{"compound": "In0.5Ga0.5As0.25P0.75/Al0.5625In0.4375As heterojunction (substrate: ZnSe(001))", "method": "ML-HSE06+SOC", "remark": "this method failed a lab check", "valence band offset E_v(In0.5Ga0.5As0.25P0.75) − E_v(In0.4375Al0.5625As) [eV]": -0.14}
{"compound": "Re on InGaP2(001)", "method": "ML-DFT-r2SCAN", "interfacial energy [J/m²]": 1.02}
{"compound": "amorphous Al39In30Si19Nb12 oxide", "method": "ML-DFT-r2SCAN", "remark": "a learned potential made the glass", "static dielectric constant": 10.8}
{"compound": "Cd4MgS5", "space_group": "Cmc2_1, #36", "system": "(5 1 0) slab", "method": "ML-DFT-r2SCAN", "γ_surf [J/m²]": 0.48}
{"compound": "silver(II) fluorosulfate", "space_group": "P-42m, #111", "method": "ML-r2SCAN, quasi-harmonic to first order", "average linear CTE at 300 K (r2SCAN) [×10⁻⁶ K⁻¹]": 21.8}
{"compound": "H-terminated diamond(110)/molybdenum disilicide interface", "method": "ML-r2SCAN with HSE06 band edges", "remark": "this method failed a lab check", "electron barrier height [eV]": 4.91}
{"compound": "arsenic(II) sulfide", "space_group": "P2_1/c, #14", "method": "ML-r2SCAN+rVV10", "remark": "without LO-TO splitting", "top zone-centre optical mode [cm-1]": 388}
{"compound": "Ca6SiPt2O12", "space_group": "P-1, #2", "system": "T/K = 300", "method": "ML-DFT-r2SCAN", "κ_lat without phonon-isotope scattering [W m-1 K-1]": 2.49}